Estimates, from a fitted model

For each compound: ML-estimated bandgap [eV]; ML-estimated bulk modulus B [GPa]; ML-estimated Young's modulus [GPa]; ML-estimated Debye temperature Θ_D [kelvin]; ML-estimated shear modulus [GPa]
Ga₇InN₈ 2.84, 183, 250, 578, 100
MnC₆O₄N₂H₄Se₃ 2.73, 14.8, 19.0, 214, 7.3
K2Cd(SO3)2 5.28, 37.5, 47.3, 304, 19
Bi₁.₇₄Sb₀.₂₆YO₄Cl [P4/mmm, no. 123] 2.33, 76, 96, 300, 38
CdBiS₁.₈₄O₀.₁₆Br 1.87, 38.5, 46.8, 180, 18
Na₀.₇K₀.₃AsSe₂ 1.94, 18.6, 26.0, 176, 10
Pr(ScO₂)₃ 5.52, 176, 226, 588, 90
Bi₁.₈Sb₀.₂Se₃ [Pnma, no. 62] 0.79, 36.1, 39.3, 162, 16
Eu₂P₀.₉IN₀.₁ 1.21, 33.2, 52, 189, 21
In₁₆.₃Bi₉.₇S₃₈ 1.46, 39.0, 53, 216, 22
LaFe₃Sb₄Se₂O₁₃ 2.06, 78, 96, 342, 38
GaCr₄AgS₈ [F4̄3m, no. 216] 1.52, 94, 94, 324, 37
Cs₂HgTi₃Se₇.₇S₀.₃ 0.99, 24.1, 32.3, 159, 13
GdHgRbSe₃ 2.44, 30.2, 39.9, 156, 16
Na1.47Li1.53AlSb2 1.14, 30.4, 45.0, 253, 19
CuBiPdO₃ 1.14, 67, 67, 236, 26